At the ML-r²SCAN level, the (W_Ta + Ta_W) defect complex in Ta9W (No. 83) (charge: 0) shows an energy to exchange two nearby atoms of -0.1 eV.

At the ML-r²SCAN level, Ta and Zn on each other's sites in Ca3ZnTa2O9 (P63/mmc) (charge: 0) shows an energy to exchange two nearby atoms of 0.9 eV.

According to ML-r²SCAN, the (Rh_Ni + Ni_Rh) defect complex in MnNi6Rh5 (No. 71) (charge: 0) has an energy to exchange two nearby atoms of -0.1 eV.

According to ML-r2SCAN+rVV10, the (Cd_S + S_Cd) defect complex in Li4CdZnS4 (No. 111) (charge: 0) has an energy to exchange two nearby atoms of 5.5 eV.

According to ML-r²SCAN, the (Rh_Te + Te_Rh) defect complex in Rh3Te2 (No. 11) (charge: 0) has an energy to exchange two nearby atoms of 3.1 eV.

At the ML-r2SCAN+U level, the (Bi_Fe + Fe_Bi) defect complex in Rb3TlFe8Bi12O32 (No. 166) (charge: 0) shows an energy to exchange two nearby atoms of 1.5 eV.

According to ML-r²SCAN, the (Cu_Zn + Zn_Cu) defect complex in Ca2Cu2ZnO2S2 (No. 100) (charge: 0) has an energy to exchange two nearby atoms of 1.1 eV.

At the ML-r²SCAN level, Cu and Si on each other's sites in Cu5Si2 (P-42c) (charge: 0) shows an energy to exchange two nearby atoms of 0.6 eV.

At the ML-r²SCAN level, the (Ca_Sr + Sr_Ca) defect complex in SrCaGe2O6 (No. 31) (charge: 0) shows an energy to exchange two nearby atoms of -0.1 eV.

At the ML-r²SCAN level, the (Ge_Zr + Zr_Ge) defect complex in Zr5Ge4 (No. 193) (charge: 0) shows an energy to exchange two nearby atoms of 4.6 eV.

According to ML-r²SCAN, the (Be_Ni + Ni_Be) defect complex in BeNiTe4 (No. 123) (charge: 0) has an energy to exchange two nearby atoms of 0.5 eV.

According to ML-r²SCAN, Ba and Te on each other's sites in Ba6Te5N (R-3c) (charge: 0) has an energy to exchange two nearby atoms of 4.5 eV.